Calculated results with some random noise added

beta-Ga<sub>2</sub>O<sub>3</sub> (C2/m), complex formed by Ga-site Be and Ga-site Hf (BeGa–HfGa) by approximate HSE06 hybrid DFT -> transition level below conduction band (+1/0) 3.72 eV
4H-SiC, complex formed by a C antisite on the Si site and C-site F (CSi–FC) by approximate HSE06 hybrid DFT -> binding energy (positive if they attract) (C_Si(0) + F_C(-1) + 2 e⁻ → C_Si–F_C(-3)) 2.61 eV
monoclinic ZrO<sub>2</sub> (P2<sub>1</sub>/c), Zr-vacancy-assisted migration of Zr-site Ti, -4 charge state by approximate HSE06 hybrid DFT -> migration barrier (along [0 0 1]) 2.89 eV
alpha-quartz SiO<sub>2</sub> (P3<sub>2</sub>21), complex formed by Si-site Mg and Si-site Mg (MgSi–MgSi) by approximate HSE06 hybrid DFT (remark: Mg_Si–Mg_Si can rearrange into a lower defect) -> binding energy (positive if they attract) (Mg_Si(-1) + Mg_Si(-1) → Mg_Si–Mg_Si(-2)) 0.99 eV
baddeleyite-type HfO<sub>2</sub>, complex formed by Hf-site Y and Hf-site Zr (YHf–ZrHf) by approximate HSE06 hybrid DFT -> binding energy (positive if they attract) (Fermi level at mid-gap) -0.39 eV
alpha-Al2O3 (R-3c), C on Al's site next to a vacancy of O by approximate HSE06 hybrid DFT (remark: a lower state of C_Al–v_O(+4) may be missing; C_Al–v_O(+4) may not be converged; C_Al–v_O(+3) may not be converged; C_Al–v_O can rearrange into a lower defect) -> transition level below conduction band (+4/+3) 7.68 eV
InGaZnO<sub>4</sub> (indium gallium zinc oxide) (P2/m), complex formed by Zn-site Al and In-site Hf (AlZn–HfIn), an ordered alloy by approximate HSE06 hybrid DFT -> binding energy (positive if they attract) (between neutral defects) -0.45 eV
β-Si<sub>3</sub>N<sub>4</sub> (P6<sub>3</sub>/m), diffusion of interstitial Fe, +1 charge state, unpaired electrons: 3 by approximate HSE06 hybrid DFT -> migration barrier (along [0 0 1]) 0.7 eV
ordered Hf<sub>0.5</sub>Zr<sub>0.5</sub>O<sub>2</sub> (Pc), complex formed by O-site C and Hf-site Si (CO–SiHf), an ordered alloy by approximate HSE06 hybrid DFT (remark: the host may rearrange around C_O–Si_Hf(+6); C_O–Si_Hf(+6) may not be converged) -> transition level above valence band (+6/+4) 2.13 eV
AlN (aluminum nitride), complex formed by Al-site Ga and Al-site Ge (GaAl–GeAl) by approximate HSE06 hybrid DFT -> binding energy (positive if they attract) (Fermi level at the valence band's top) 0.04 eV
cubic In<sub>2</sub>O<sub>3</sub>, complex formed by O-site C and In-site Hf (CO–HfIn) by approximate HSE06 hybrid DFT (remark: C_O–Hf_In(+2) has rearranged away from the named sites) -> transition level above valence band (+2/0) 2.6 eV
bulk 2H-MoS<sub>2</sub> (P6<sub>3</sub>/mmc), diffusion of interstitial Al, +1 charge state by approximate HSE06 hybrid DFT -> migration barrier (within the (0 0 1) plane) 1.38 eV